Estimates from a network trained on simulations for possibly hypothetical materials:

When MnNbN [P4/nmm] is calculated with ML-PBEsol, the magnetic moment per atom is 0.001 μ_B/atom.
When Ir$_5$Pt$_6$Al [C2/m] is calculated with ML-r²SCAN, the spin polarization at E$_F$ is 0 %.